Machine-learning estimates, not calculations

{"formula": "F-43m BeTe(110)/P6₃/mmc CuScO₂(11-20)", "xc": "ML-predicted r²SCAN+rVV10", "interfacial work of separation [J m-2]": 0.88}
{"formula": "Pn-3m Cu₂O(111)/R-3 CaSnF₆(11-20)", "xc": "ML-predicted r²SCAN+rVV10", "interfacial work of separation [J m-2]": 0.89}
{"formula": "Fm-3m Co₂MnSi(110)/P6/mmm MgB₂(10-10)", "xc": "ML-predicted r²SCAN+rVV10", "interfacial work of separation [J m-2]": 3.67}
{"formula": "Na(110) in contact with rock salt-structured BaO(110)", "xc": "ML-predicted r²SCAN+rVV10", "remark": "this method failed a lab check: a work of adhesion's change between two substrates", "interfacial work of separation [J m-2]": 0.61}